Estimates, from a fitted model

For each compound: ML-estimated room-temperature thermal conductivity [W m⁻¹ K⁻¹]; ML-estimated heat of formation [eV atom⁻¹]
NaNbP1.94As0.06O8: 2.7 -2.6
Ho1.91Ni0.09O3 [Ia-3]: 6.4 -3.8
Zn0.93Be0.07Se: 6.4 -0.9
BaFPbYO3: 1.4 -3.0
VH6O4N: 1.6 -1.2
Rb7Pt3BrCl18: 0.66 -1.5
Cu3NbS3.69Se0.31: 3.2 -0.70
CaAl2Se0.02S3.98: 2.4 -1.7
CsNd(WO4)2: 2.2 -2.7
CuSbSCl2: 1.0 -0.65
BaBe2Sb2: 3.9 -0.49
Cd(LaTe2)2: 0.9 -1.4
Ga2SnTe5: 1.4 -0.39
BaBe2As2 [P-3m1]: 4.9 -0.74
TiSnF6: 1.2 -3.1
Cu0.836Cs0.044Ag0.1InTe2: 1.9 -0.35
KNdMo2S8 [C2/c]: 1.4 -1.0
ordered TmSb0.6As0.4: 9 -1.3
HfCoBi: 9 -0.44
ScI0.15Br0.85O: 3.6 -3.0
C2NSI2F: 1.2 -0.05
HoBSb: 16 -0.77
HgH2: 2.9 0.26
Zr1.12As0.0784Ir0.9016Sb0.9: 5.6 -1.0
BaSc2F8: 2.1 -4.2
EuAg2S2: 1.0 -1.1
TbPdGe: 12 -1.0
KCl0.1Br0.9: 2.6 -2.1
RbNa2I3: 0.9 -1.6
Ba2YbCoS6: 1.0 -1.7
Gd0.05Y0.95AlO3 [R-3c]: 6.5 -3.8
K2FeO2: 2.0 -1.6